Estimated by a model fitted to DFT

ML-r²SCAN+rVV10 gives CaCd₂As₂(0001) (P3̄m1) covered by ZnS(111)B (F4̄3m) an ideal work of separation of 0.74 J m⁻². ML-r²SCAN+rVV10 gives Pmmn Cu3Ge(001) on Pnma MoGe2(100) an ideal work of separation of 2.42 J m⁻². ML-r²SCAN+rVV10 gives Ba₃SiO₅(110) (I4/mcm) covered by Cu(100) (Fm3̄m) (remark: this method failed a lab check: work of separation) an ideal work of separation of 1.07 J m⁻². ML-r²SCAN+rVV10 predicts that Pnnm CrB4(001) on P63/mmc Mo2GaC(0001) has an ideal work of separation of 5.63 J m⁻².